Machine-learning estimates, not calculations

monoclinic HfO2 in P21/c, N on O's site next to a vacancy of Hf
functional: surrogate HSE
remark: shallow levels aren't counted
E_c − ε(4+/3+): 5.42 eV